| Compound | Space group | Functional | Combined IR intensity of all vibrational modes [km/mol] |
|---|---|---|---|
| HfPO4 | P2/c, #13 | ML-r2SCAN+U and HSE06 | 5832 |